| crystal | space group | system | functional | remark | result |
|---|---|---|---|---|---|
| Tc in Al at 800 K | - | - | ML-r2SCAN | - | Gibbs free energy of grain boundary segregation -0.3 eV |
| Ni₂P₂Se₃S₃ | P1 | - | ML-r2SCAN+rVV10 | - | shear modulus 24 GPa |
| a-SiO₂/(B,Pm)Ox/a-HfO₂ (B:Pm = 50:50 in the interlayer) | - | - | ML-r2SCAN | a learned potential made the glass; this method failed a lab check; the HfO2 is largely crystalline | threshold voltage shift -0.37 V |
| interface between In (101) and NaTaO₃ (001) (orthorhombic perovskite structure) | - | - | ML-r2SCAN+rVV10 | this method failed a lab check | interface separation energy 0.5 J/m^2 |
| NiSi₂ (111)/HfSe₂ monolayer | - | - | ML-r2SCAN+rVV10 | - | work of separation without relaxation 0.6 J/m^2 |
| MnSO₄·H₂O | C2/c | - | ML-HSE06 | - | electronic contribution to the dielectric constant 2.5 |
| interface between Rh (111) and TiSi₂ (010) (C49 structure) | - | - | ML-r2SCAN+rVV10 | this method failed a lab check | interface separation energy 4.8 J/m^2 |
| GaCdSbS | Pmn2₁ | - | ML-r2SCAN | - | formation energy from the elements -0.5 eV/atom |
| TiSc₂Li₂S₆ | C2/m | - | ML-HSE06 | - | electronic contribution to the dielectric constant 6.9 |
| In₀.₂₅Al₀.₄₃₇₅Ga₀.₃₁₂₅Sb–GaSb heterointerface, (001) orientation, at the in-plane lattice constant of In₀.₈₇₅Al₀.₁₂₅As | - | - | ML-HSE06 + SOC | this method failed a lab check | band offset CBM(second layer) − CBM(first layer) -0.2 eV |
| YGaSi | Cmcm | (021) surface | an ML model of the study of adsorption in HSE06 (starting from r2SCAN+rVV10's structures) | - | DFT-HSE06 adsorption energy of atomic sulfur -1.9 eV |
| BaHgO2 | P3121 | Hg migration by the vacancy mechanism, charge: 2, path: the easiest | ML-r2SCAN on a learned potential's paths | - | migration barrier Em 1.2 eV |
| amorphous C34Y49N17 at 2.852 g/cm³ | - | - | ML-r2SCAN+rVV10 | a learned potential made the glass | elastic modulus 136 GPa |
| Bi2Cu(SeO3)4 | P21/c | (100) surface, from the bulk band edges | ML-HSE06 | - | ionization energy 7.8 eV |
| FeZn₁₁AlSc₂ (010) surface | Imm2 | - | ML-BEEF-vdW, on RPBE's structures | - | BEEF-vdW-computed energy of adsorption for CH₃ 0.6 eV |
| KTaO₃–PbZrₓGe₁₋ₓO₃ (x = 0.25) heterointerface, (001) orientation, at the in-plane lattice constant of SrTiO₃ | - | - | an ML model of a dielectric-dependent hybrid + SOC | this method failed a lab check | band offset CBM(second layer) − CBM(first layer) 0.3 eV |
| Ir₃Ni₆Zn₄Al₂ | C2/m | - | ML-r2SCAN | - | ωp 3.7 eV |
| AlZrGe | Cmcm | interchange of one Zr atom and one Al atom, charge: 0 | ML-r2SCAN | - | formation energy of a pair of neighbouring anti-site defects 2.3 eV |
| β-(LaₓIn₁₋ₓ)₂O₃ (x = 0.75)–β-Al₁.₂₅In₀.₅Ga₀.₂₅O₃ heterointerface, (2̄01) orientation, at the in-plane lattice constant of β-Al₀.₇₅In₀.₅Ga₀.₇₅O₃ | - | - | an ML model of a dielectric-dependent hybrid + SOC | this method failed a lab check | band offset CBM(second layer) − CBM(first layer) -0.8 eV |
| MgSc2Ga8C8 | Fm-3m | Ga on Sc's site, in the growth that favours it most | ML-r2SCAN with HSE06 band edges | further charges may be stable | formation energy for EF in the middle of the band gap 1.3 eV |
| TaPt3 on α-Ga2O3(0001) | - | - | ML-r2SCAN with HSE06 band edges | this method failed a lab check | Ec − EF at the interface 0.9 eV |
| ordered Ga₀.₂₅Al₀.₇₅N | P4̄3m | - | ML-r2SCAN | - | conduction-band effective mass 0.3 m_e |
| Sc2Ir3Al | R3m | - | ML-r2SCAN, quasi-harmonic to first order | - | αV/3 at 300 K (r2SCAN) 8 ppm/K |
| Mn₅ScN₄ (010) surface | P1̄ | - | ML-PBEsol | - | WF 3.6 eV |
| a-SiO₂/(Ca,Sn)Ox/a-HfO₂ (Ca:Sn = 75:25 in the interlayer) | - | - | ML-r2SCAN | a learned potential made the glass; this method failed a lab check; the HfO2 is largely crystalline | threshold voltage shift -0.69 V |
| TaMoN/6H-SiC (0001) interface | - | - | ML-r2SCAN with HSE06 band edges | this method failed a lab check | Ec − EF at the interface 0.9 eV |
| ordered AlAs₀.₅P₀.₅ (112̄0) surface | R3m | - | an ML model of the study of adsorption in HSE06 (starting from r2SCAN's structures) | - | DFT-HSE06 adsorption energy of atomic oxygen 0.4 eV |
| amorphous 82.4SiO₂-9.4Ta₂O₅-8.2Al₂O₃ (mol%) | - | - | an ML model of a learned potential | - | density (d) 3.0 g/cm3 |
| P₂Te₂S (0001) surface | R3̄m | - | ML-r2SCAN+D4 | - | ionization energy 4.9 eV |
| Nd₂Ba₃O₅Cl₂ | I4/mmm | - | ML-HSE06 | - | electronic contribution to the dielectric constant 3.5 |
| NiAl (110)/HfS₂ monolayer | - | - | ML-r2SCAN+rVV10 | - | work of separation without relaxation 0.6 J/m^2 |
| In₀.₁₈₇₅Al₀.₈₁₂₅As₀.₇₅P₀.₂₅–InₓAl₁₋ₓP (x = 0.5) heterointerface, (001) orientation, at the in-plane lattice constant of GaAs | - | - | ML-HSE06 + SOC | this method failed a lab check | band offset VBM(first layer) − VBM(second layer) 0.3 eV |